Estimated by a model fitted to DFT

* orthorhombic FeAl3Si2 (110) covered by cubic YZn (110): ML-estimated r²SCAN+rVV10 work of separation 2.5 J m⁻²